Machine-learning estimates, not calculations

Calculations on F-43m GaN(100) on I4/mmm SnF4(001) with ML-estimated r2SCAN+rVV10 yield a separation work of 0.86 J/m2.
Calculations on YSe (100) covered by AuSn$_4$ (010) with ML-estimated r2SCAN+rVV10 yield a separation work of 1.28 J/m2.